- PbFCl-type CaHBr (001)/hexagonal CuScO2 (11-20) heterostructure: ML-r2SCAN+rVV10 with HSE06 band edges valence offset (film less substrate) -2.5 eV
- Li2Nb2TeWO11 (Pm): ML-r2SCAN bulk modulus 81 GPa
- largely disordered Sr3Al on HfSiO4: ML-r2SCAN (remark: a learned potential made the glass) unrelaxed work of separation 2.9 J/m²
- AuSn3Te4(0001) surface (R3m): ML-r2SCAN work function 4.9 eV
- Cu3Zn2Ga(10-10) surface (P6_3/mcm): ML-r2SCAN surface energy 1.2 J/m²
- C4H14Cl2Br2Pd (P21/c): ML-r2SCAN+rVV10 electron effective mass 4 electron masses
- TlIn4B4ClO13 (I4/m), at T = 300 K: ML-r2SCAN isotopically pure lattice thermal conductivity 3.1 W/(m K)
- Li3AlO3 (C2221): ML-HSE06 predicted band gap 6.5 eV
- Y16Zr3MoN14 (Pnma): ML-HSE06 predicted band gap 0.0 eV
- cubic Y2O3 (110) with a cubic Sc3InN (110) overlayer: ML-r2SCAN+rVV10 (remark: this method failed a lab check) work of separation 1.8 J/m²
- Fr2LiRuCl6 (P-3m1): ML-r2SCAN+rVV10 electron effective mass 14 electron masses
- P213 CoSi(110) on P21/c Ca3WO6(010): ML-r2SCAN+rVV10 with HSE06 band edges (remark: this method failed a lab check) electron barrier 0.6 eV
- AlAs0.125Sb0.875/In0.4375Ga0.5625Sb on InAs(110): ML-HSE06 with spin–orbit coupling (remark: this method failed a lab check) hole barrier from the first layer into the second -0.7 eV
- HfTe2 bilayer: ML-r2SCAN+rVV10 (remark: this method failed a lab check) work of separation 0.31 J/m²
- NaYF4 (I4_1/amd), V_Y, Δμ at the growth limit of lowest defect ΔH_f: ML-r2SCAN with HSE06 band edges (remark: further charges may be stable) formation energy with Fermi level in mid gap -0.3 eV
- Li2Mg2InSi (I4/mmm), (001) surface: ML-r2SCAN adsorption energy of N by r2SCAN -0.4 eV
- Co2SrO4 (Fd-3m), Co–Sr antisite pair, charge: 0: ML-r2SCAN energy to exchange two nearby atoms 2.6 eV
- Al16Ga8PN23 (P2): ML-r2SCAN+rVV10 bulk modulus 202 GPa
- interface of In0.125Al0.5625Ga0.3125N with InN on In0.125Al0.875N(10−10): ML-HSE06 with spin–orbit coupling (remark: this method failed a lab check) hole barrier from the first layer into the second -1.1 eV
- tetragonal K2HgO2 (110)/monoclinic AlWO4 (20-1) heterostructure: ML-r2SCAN+rVV10 with HSE06 band edges valence offset (film less substrate) 0.8 eV
- a-Ge–Si–Te–Se (11 at.% Ge, 24 at.% Si, 38 at.% Te and 27 at.% Se): ML-r2SCAN+D3 (remark: a learned potential made the glass) predicted gap without tail states 1.5 eV
- a-HfZnTiOx (Hf:Zn:Ti = 77:16:7): ML-r2SCAN with HSE06's shift (remark: a learned potential made the glass; this method failed a lab check) predicted Tauc gap 4.5 eV
- interface of GaAs0.625P0.375 with Zn0.375Cd0.625S on GaAs(001): ML-HSE06 with spin–orbit coupling (remark: this method failed a lab check) hole barrier from the first layer into the second 1.3 eV
- Ca2MgHg6Al3P9 (P2_1/m): ML-r2SCAN bulk modulus 62 GPa